Neural-network predictions for real and hypothetical materials

At the ML-r²SCAN level, Ga2Au13 (space group P-1) shows a cohesive energy per atom of 3.4 eV/atom.

According to ML-r²SCAN, Mg3ScAs4 (space group R-3m) has a cohesive energy per atom of 3.3 eV/atom.

According to ML-r²SCAN, ZnPt2Ga (space group Pmmn) has a cohesive energy per atom of 4.5 eV/atom.

At the ML-r²SCAN level, BiSi2O13P3 (space group P21/c) shows a cohesive energy per atom of 5.6 eV/atom.

At the ML-r²SCAN level, In2BaGe2 (space group Pnma) shows a cohesive energy per atom of 3.3 eV/atom.

According to ML-r²SCAN, Au4PtSr (space group R3m) has a cohesive energy per atom of 4.0 eV/atom.

According to ML-r²SCAN, Pt21Ru4Ag3Er3 (space group I4/mmm) has a cohesive energy per atom of 5.8 eV/atom.

According to ML-r²SCAN+rVV10, In5PS4 (space group Immm) has a cohesive energy per atom of 3.4 eV/atom.

At the ML-r²SCAN level, PtNb2S6 (space group P-3m1) shows a cohesive energy per atom of 5.0 eV/atom.

At the ML-r²SCAN+rVV10 level, C19H16F4O (space group P-1) shows a cohesive energy per atom of 5.0 eV/atom.

At the ML-r²SCAN level, CrYOCd (space group Pmc21) shows a cohesive energy per atom of 4.4 eV/atom.

At the ML-r²SCAN level, Ag3Y4Si (space group R-3m) shows a cohesive energy per atom of 4.2 eV/atom.

At the ML-r²SCAN level, Si2P5C2N5O2 (space group P-31m) shows a cohesive energy per atom of 5.2 eV/atom.

At the ML-r²SCAN level, Cu3AgZn8 (space group I4mm) shows a cohesive energy per atom of 2.2 eV/atom.

At the ML-r²SCAN level, YAgBaSe3 (space group C2/m) shows a cohesive energy per atom of 4.5 eV/atom.

At the ML-r²SCAN+rVV10 level, Ga5BSe (space group P4/mmm) shows a cohesive energy per atom of 3.4 eV/atom.

At the ML-r²SCAN level, ReLu2B3 (space group Cmcm) shows a cohesive energy per atom of 6.5 eV/atom.

At the ML-r²SCAN+rVV10 level, C8H10N8O4Mg2 (space group C2221) shows a cohesive energy per atom of 4.9 eV/atom.

At the ML-r²SCAN+rVV10 level, BeHg3S4 (space group P31) shows a cohesive energy per atom of 2.7 eV/atom.

At the ML-r²SCAN+rVV10 level, Sr24GeTe5As10P2 (space group I-4) shows a cohesive energy per atom of 3.9 eV/atom.

At the ML-r²SCAN level, In5Ta19 (space group Pmmm) shows a cohesive energy per atom of 6.8 eV/atom.

According to ML-r²SCAN, Rh4HfSc3 (space group R-3m) has a cohesive energy per atom of 6.1 eV/atom.

According to ML-r²SCAN+rVV10, Sr4SbAsI2 (space group P2/m) has a cohesive energy per atom of 3.7 eV/atom.

At the ML-r²SCAN level, Y8Ga2Al (space group Immm) shows a cohesive energy per atom of 4.1 eV/atom.